Predictions of a model fitted to DFT for materials that may not exist.

ML-r²SCAN predicts that DyMnIn2 [I4/mmm] has a shear modulus of elasticity of 40 GPa.

ML-r²SCAN predicts that Y2HfSnW2O12 [Pc] has a shear modulus of elasticity of 70 GPa.

ML-r²SCAN+U+rVV10 gives GdMoO4 [C2/c] a shear modulus of elasticity of 71 GPa.

ML-r²SCAN predicts that NiPtZnIn [F-43m] has a shear modulus of elasticity of 23 GPa.